Learned estimates of DFT results for materials that may not exist.

ML-r2SCAN+rVV10 with HSE06 band edges run on Fddd RuGa₂(111)/Cmcm yttrium borate (100) interface finished: valence-band offset (RuGa₂ minus YBO₃) = 4.30 eV
ML-GGA-PBEsol run on Co2Ag3Zn (space group P4/mmm) finished: electrical resistivity at 300 K = 5.5 μΩ·cm